Within ML-r²SCAN+rVV10, Y5BiFe4 [Immm] is found to have a plasma frequency of 2.02 eV.

Sr2Y12C27 [P4/mmm] was studied in ML-r2SCAN, where its plasma frequency equals 2.96 eV.